* SrNiS$_2$ in #63: ML-HSE estimated E$_g$ 1.5 eV
* PCu$_2$CoF$_8$ in #12: ML-HSE estimated E$_g$ 0.3 eV